Estimated by a model fitted to DFT

Formula & Theory & Work of separation (WoS) [J m-2] \\
\hline
Fd-3m LaRu2(111) on Pmn21 WTe2(001) & ML-r2SCAN+rVV10 & 1.4 \\
Sb(0001) on WP$_{2}$(111) & ML-r2SCAN+rVV10 & 0.9 \\